Estimates for ideal, clean interfaces

InP(111)A on top of Na3P(0001)
functional: ML-estimated r²SCAN+rVV10
work of separation: 0.96 J/m²

XeF3(11-1) on top of PbBrF(001)
functional: ML-estimated r²SCAN+rVV10
work of separation: 0.29 J/m²

Mo2N(001) on top of Fe3Al(100)
functional: ML-estimated r²SCAN+rVV10
work of separation: 5.15 J/m²

Pmmn RuB2(100) on P-3m1 SrMg2Bi2(10-11)
functional: ML-estimated r²SCAN+rVV10
remark: this method failed a lab check: work of separation
work of separation: 1.34 J/m²

ScAl3(100) on top of NbPd3(001)
functional: ML-estimated r²SCAN+rVV10
work of separation: 5.13 J/m²

Pm-3n Nb3Ge(110) on Fm-3m Co(111)
functional: ML-estimated r²SCAN+rVV10
work of separation: 3.92 J/m²

Ir(001) on YF3(010) (β-YF3 structure)
functional: ML-estimated r²SCAN+rVV10
remark: this method failed a lab check: a work of adhesion's change between two substrates
work of separation: 0.48 J/m²

Ti(0001) on top of PrPt2(110)
functional: ML-estimated r²SCAN+rVV10
work of separation: 4.22 J/m²

P63/mmc Co(0001) on R-3 YI3(0001)
functional: ML-estimated r²SCAN+rVV10
remark: this method failed a lab check: work of separation
work of separation: 0.39 J/m²

Mo3Al2C(100) on top of PtS(101)
functional: ML-estimated r²SCAN+rVV10
remark: this method failed a lab check: work of separation
work of separation: 2.9 J/m²

Co2Al9(011) on top of Ti5Al2C3(0001)
functional: ML-estimated r²SCAN+rVV10
work of separation: 3.86 J/m²

Pd(001) on a TiSi(210) substrate
functional: ML-estimated r²SCAN+rVV10
remark: this method has passed no lab check, and failed one on pairs that react
work of separation: 4.21 J/m²